hexagonal Si₃N₄(0001) on tetragonal Cu₂HgGeS₄(001) | ML-r2SCAN+rVV10 (remark: this method failed a lab check) | work of separation W_sep: 1.52 J/m²